Estimates for ideal, clean interfaces

1. Pm-3m ScRh3(110)/Pnnm InS(010) interface: ML-r2SCAN+rVV10 (remark: this method failed a lab check: work of separation) work of separation per unit area 2.8 J m-2
2. Pm-3m TbZn(100)/C2/m As2Te3(201) interface: ML-r2SCAN+rVV10 (remark: this method failed a lab check: work of separation) work of separation per unit area 2.75 J m-2
3. P42/mnm CrO2(100) on P63/mmc SrAgP(10-12): ML-r2SCAN+rVV10 (remark: this method failed a lab check: work of separation) work of separation per unit area 1.82 J m-2
4. Pnma Mg2SiO4(101)/F-43m ZnSe(100) interface: ML-r2SCAN+rVV10 work of separation per unit area 1.4 J m-2
5. P4/nmm BaHI(001)/F-43m ScPtSb(110) interface: ML-r2SCAN+rVV10 work of separation per unit area 0.33 J m-2
6. P-62m CaAgP(10-10) on P4/nbm BaAl2Te4(100): ML-r2SCAN+rVV10 work of separation per unit area 0.56 J m-2
7. F-43m InP(110)/F-43m TaRuSb(110) interface: ML-r2SCAN+rVV10 work of separation per unit area 2.33 J m-2
8. Ibam V6Si5(010)/P6_3/mmc La(0001) interface: ML-r2SCAN+rVV10 work of separation per unit area 2.87 J m-2